Output of a DFT surrogate for real and hypothetical materials.

We ran ML-r²SCAN+rVV10 with HSE06 band edges on SiCu2O4 (100) [Imma] [spinel (110)] with a hexagonal Sc5Si3 (10-10) overlayer (remark: this method failed a lab check) and found that its n-type Schottky barrier is 1.00 eV.

When tetragonal Ga2AsP (100) [zincblende (110)] with a cubic Pd3Sn (100) overlayer is calculated with ML-r²SCAN+rVV10 with HSE06 band edges (remark: this method failed a lab check), the n-type Schottky barrier is 1.11 eV.

We ran ML-r²SCAN+rVV10 with HSE06 band edges on tetragonal CdAs2 (110) with an orthorhombic PtSi (011) overlayer (remark: this method failed a lab check) and found that its n-type Schottky barrier is 0.16 eV.

We ran ML-r²SCAN+rVV10 with HSE06 band edges on orthorhombic ZnSb (010) with a hexagonal Ti (0001) overlayer (remark: this method failed a lab check) and found that its n-type Schottky barrier is 0.51 eV.

When tetragonal Sr4P2O (001) with a cubic TiN (100) overlayer is calculated with ML-r²SCAN+rVV10 with HSE06 band edges (remark: this method failed a lab check), the n-type Schottky barrier is 0.27 eV.

We ran ML-r²SCAN+rVV10 with HSE06 band edges on tetragonal Ba2PbO4 (001) with a cubic V (110) overlayer (remark: this method failed a lab check) and found that its n-type Schottky barrier is -0.30 eV.

We ran ML-r²SCAN+rVV10 with HSE06 band edges on cubic Be2C (111) with a hexagonal NbSe2 (0001) overlayer (remark: this method failed a lab check) and found that its n-type Schottky barrier is 1.69 eV.

When cubic CsPbCl3 (100) with a cubic Ir (100) overlayer is calculated with ML-r²SCAN+rVV10 with HSE06 band edges (remark: this method failed a lab check), the n-type Schottky barrier is 1.16 eV.